Surrogate-model predictions

At the surrogate r2SCAN+rVV10 level, Pnma Sr2Ge(010) on I4122 CdAs2(100) shows a work per unit area to separate the interface into two free surfaces of 1.54 J m⁻².